{"compound": "AgFe4F14", "space_group": "P21/c, No. 14", "method": "ML-r²SCAN+U", "bulk modulus K [GPa]": 37.9}
{"compound": "MgPd4Ga3", "space_group": "R-3m, No. 166", "method": "ML-r2SCAN", "bulk modulus K [GPa]": 145}
{"compound": "NiF4", "space_group": "C2/m, No. 12", "method": "ML-r²SCAN+U", "bulk modulus K [GPa]": 23.5}
{"compound": "Ge2SbTe4", "space_group": "C2/m", "method": "ML-r²SCAN+rVV10", "bulk modulus K [GPa]": 34.2}